* N14H10O6Mo (space group C2/m): ML-r2SCAN+rVV10 and r2SCAN dimensionless Fröhlich hole–phonon coupling constant 6
* InAl(GdO3)2 (space group C2): ML-DFT-r2SCAN dimensionless Fröhlich hole–phonon coupling constant 4
* Ag2GaInO4 (space group Pc): ML-DFT-r2SCAN dimensionless Fröhlich hole–phonon coupling constant 4
* C6H6FeN3O2S (space group P-1): ML-DFT-r2SCAN dimensionless Fröhlich hole–phonon coupling constant 4